Surrogate-model predictions

{"compound": "monoclinic hafnium oxide", "space_group": "P21/c", "system": "lutetium–nitrogen complex (Lu_Hf–N_i)", "method": "ML-estimated HSE06", "remark": "shallow levels aren't counted", "(1−/2−) level relative to the valence band maximum [eV]": 2.87}